# A fitted model's guesses (not calculations)

[ML-r2SCAN] AlIn₂Y₃ (P3̄m1): reflectance (λ = 550 nm) = 61 %
[ML-r2SCAN] HfW₃ (P4/mmm): Young's modulus (Y) = 229 GPa
[ML-r2SCAN] Cu₄RhV₅ (P4/mmm): wavelength of the dip in reflectivity = 553 nm
[ML-r2SCAN+rVV10] Fe₃GaSc₃Te₄ (R3̄m): interband part of Im ε(ω) at a photon energy of 1.25 eV = 11
[ML-r2SCAN+rVV10] Cr(110) on Si-ended W5Si3(110) (W5Si3 structure) (remark: this method failed a lab check): adhesion energy W_ad (capped at twice the metal's surface energy) = 4.0 J/m²
[ML-r2SCAN shifted to the HSE06 gap] CdO₁₂Ti₄Zn₃ (P1): η_max of an ideal 0.5 μm thick solar cell (direct transitions only) = 0 %
[ML-r2SCAN] Bi₂Rh₃Si (C2/m): lowest bare plasma energy over all polarisations = 2.4 eV
[ML-r2SCAN] Ge2SeS (P-4m2): effective d_33 along the optimum direction = 26 pC/N
[ML-r2SCAN] CPdTi₂ (P6₃/mmc): CIE L* = 73
[ML-r2SCAN+U shifted to the HSE06 gap] Ac₃Co₂CrO₉ (P3̄m1): direct absorption onset at α = 1 μm⁻¹ = 2.9 eV
[ML-r2SCAN+rVV10 shifted to the HSE06 gap] Ba₂H₁₂N₂₄O₁₈Si₅ (R3̄): η_max of an ideal 0.5 μm thick solar cell (direct transitions only) = 0 %
[ML-r2SCAN] Ag₁₀SrZn₂ (Fmmm): interband part of Im ε(ω) at a photon energy of 0.75 eV = 68
[ML-r2SCAN] La3NO7 (C2221): mean atomic volume = 15 Å3/atom
[ML-r2SCAN] Rb2LiLa3H6O3 (C2221), at 300 K: κ_ph ∥ c = 1.9 W/(m·K)
[ML-r2SCAN] Ga₂Pd₃ (Immm): solar absorptance of an opaque sample = 37 %
[ML-r2SCAN] Cl₂Ga₂O₅Sr₃ (P2₁2₁2₁): estimated E_g (direct) = 4.3 eV